| Crystal | Space group | System | Functional | Remark | Result |
|---|---|---|---|---|---|
| CsTlCr2O8 | Fdd2 | - | ML-r²SCAN | - | ε_inf 3.59 |
| La2SnO5 | P-1 | - | ML-r2SCAN+rVV10 | - | average electron effective mass 0.59 mₑ |
| CrSi on Si(111), with segregated Ir | - | - | ML-r²SCAN | - | specific interfacial energy 0.69 J m⁻² |
| ordered Cd0.125Zn0.875O | Cm | temperature: 300 | ML-r²SCAN | - | isotropic average of the lattice thermal conductivity tensor at 300 K without isotopic disorder (phonon Boltzmann equation, r2SCAN meta-GGA) 16.8 W m-1 K-1 |
| amorphous Zr13Mo6S81 | - | - | ML-r2SCAN with HSE06's shift | a learned potential made the glass; this method failed a lab check | predicted optical gap E_opt from Tauc extrapolation 1.84 eV |
| RbZn4(GdO3)3 | P2/c | - | ML-r²SCAN | - | r2SCAN electronic dielectric constant 3.91 |
| Ca3SnS | Pm-3m | sulfur diffusion via vacancies, path: the easiest | ML-r2SCAN+rVV10 on a learned potential's paths | - | diffusion energy barrier 3.06 eV |
| a-Si0.37La0.28Ta0.26Sr0.09O1.9 | - | - | an ML model of a learned potential | - | density (d) 5.25 g cm⁻³ |